Estimates, from a fitted model

For each compound: ML-estimated lattice thermal conductivity [W m⁻¹ K⁻¹]; ML-estimated Debye characteristic temperature [K]
OsSb3: 4.46 268
TiSe4Br (P-1): 1.49 176
Tl4Hf3Se14: 0.79 155
Ca0.23La0.77Pd3Sb: 1.09 222
Fe2CrPt: 9.8 399
IrBiTi: 9.5 243
Ba0.5Eu0.5Ge3Pt: 2.28 250
SiAsTe3: 0.97 189